Output of a DFT surrogate for known or invented materials.

- Au$_2$Ga$_3$In (C222$_1$), (210) slab: ML-r2SCAN WF 4.37 eV
- Ta3V (Cmcm), (010) surface: ML-r2SCAN WF 4.74 eV
- La2PdSn6 (Cmce), (100) surface: ML-r2SCAN WF 3.79 eV
- Mg$_4$PdIn (I4/mcm), (101) slab: ML-r2SCAN WF 3.71 eV